Machine-learning estimates, not calculations

| crystal | functional | ideal work of separation (W_sep) [J m⁻²] |
|---|---|---|
| cubic ZnS(110) on perovskite LaRhO3(100) | surrogate r2SCAN+rVV10 | 1.69 |